ML estimates for real and hypothetical materials.

ML-r2SCAN+U gives TiO(SO3) (space group R-3m) a mean electron effective mass of 1.80 m_e.
ML-DFT (r2SCAN) gives Tl2Ag2Te5O10F8 (space group P63/mmc) a mean electron effective mass of 1.27 m_e.
ML-r2SCAN+U gives Mn2O3F (space group Amm2) a mean electron effective mass of 0.99 m_e.
ML-r2SCAN+U gives InUCl6 (space group R-3) a mean electron effective mass of 13.6 m_e.
ML-DFT (r2SCAN) predicts that RbBe2AsH2 (space group Cmcm) has a mean electron effective mass of 0.56 m_e.
ML-r2SCAN+U predicts that RaSr3Co4O12 (space group P1) has a mean electron effective mass of 21.7 m_e.
ML-r2SCAN+rVV10 predicts that Fr3K3CdCl8 (space group R-3m) has a mean electron effective mass of 0.52 m_e.
ML-DFT (r2SCAN) gives Cs3AlTi2O7 (space group Pc) a mean electron effective mass of 8.9 m_e.